A fitted model's guesses (not calculations):

(101)-oriented tetragonal NdHg₂B₂C surface in I4/mmm, #139 by ML-DFT (r2SCAN) => tensile surface stress averaged over directions 0.9 N/m
orthorhombic BaB₂C₂ in Cmce, #64 by ML-DFT (r2SCAN) => estimated least direct gap 0.5 eV
rhombohedral Sn₃S₂ in R32, #155 by ML-r2SCAN+rVV10 => volume 28 Å³/atom
monoclinic La₃Pd₇Hg₄ in C2/m, #12 by ML-DFT (r2SCAN) => interband ε2 (5 eV) 6.2